ML-r2SCAN gives Dy3Tm3ScGe2S2 [R3m, rhombohedral] a shear modulus of 47 GPa.

ML-r2SCAN+D3 gives Si–Te–Se glass (50 at.% Si, 28 at.% Te and 22 at.% Se) (remark: a learned potential made the glass) a ΔE_f of -0.1 eV/atom.

ML-r2SCAN gives the copper indium tin sulfide CuInSnS4 [I-4, tetragonal] an electron effective mass of 0.21 mₑ.

ML-r2SCAN gives the a-SiO2/a-HfO2 interface with Po–Ga oxide interlayer (cation ratio 75:25) (remark: a learned potential made the glass; this method failed a lab check; the HfO2 is largely crystalline) a threshold-voltage change (ΔV_TH) of -0.72 V.

ML-r2SCAN gives the sodium cobalt sulfide Na6CoS4 [P6_3mc, hexagonal] (at 300 kelvin) a κ_L (isotopically pure) of 1.6 W m-1 K-1.

ML-r2SCAN gives the (001) facet of La3Ge4Te5Rh6 [Immm, orthorhombic] a work function Φ of 4.2 eV.

ML-r2SCAN with hybrid band edges gives amorphous Ta0.9Si0.1O2.45 on Ga2AsSb (remark: a learned potential made the glass; this method failed a lab check) an electron barrier height of 1.6 eV.

an ML model of a dielectric-dependent hybrid with spin–orbit coupling predicts that the KTaO3/AgNbO3 heterojunction (substrate: CaSnO3(001)) (remark: this method failed a lab check) has a conduction-band offset (AgNbO3 minus KTaO3) of -0.6 eV.

ML-r2SCAN+rVV10 predicts that niobium boron oxynitride glass (Nb0.92B0.08O1.473N0.631) (remark: a learned potential made the glass) has a density of 4.7 g cm⁻³.

ML-r2SCAN gives SrNi3Ge [P4/nmm] an unscreened plasma frequency of 3.0 eV.

ML-r2SCAN+rVV10 predicts that RhTe2/ZrSe2 monolayer has an ideal work of separation (unrelaxed) of 0.3 J/m^2.

ML-r2SCAN gives the (110) surface of Al4In3Ga9Sb16 [P-1] a VBM depth below vacuum of 4.8 eV.

ML-r2SCAN gives BaIn3Sn2 intermetallic [C2/m, monoclinic] a B_0 of 37 GPa.

ML-r2SCAN+rVV10 predicts that P6/mmm LaZn5(10-10) on Pnma LaYO3(100) (remark: this method failed a lab check) has an interface separation energy of 1.6 J/m^2.

ML-HSE06 on a learned potential's paths gives Na_i migration in ordered NaTa0.125Nb0.875Se3 [Pma2, orthorhombic] (ion charge: 1, path: the easiest) a migration barrier of 0.3 eV.

ML-DD-RSH-CAM gives Mn on In's site in ZnIn2SnP4 [I-42m] (remark: further charges may be stable) a donor level (+/0) above E_v of 0.0 eV.